crystal & symmetry & functional & formation energy [eV/atom] \\
\hline
Ti$_{3}$As$_{3}$Te & I$\bar{4}$3m & ML-r2SCAN meta-GGA & -0.85 \\
Sr$_{7}$PbGe$_{16}$O$_{40}$ & Cm & ML-r2SCANh & -2.20 \\
YMg$_{3}$Co$_{15}$Cu & P$\bar{6}$m2 & ML-r2SCAN meta-GGA & 0.02 \\
Li3ScGa9Co & Pm-3m & ML-r2SCAN meta-GGA & -0.27 \\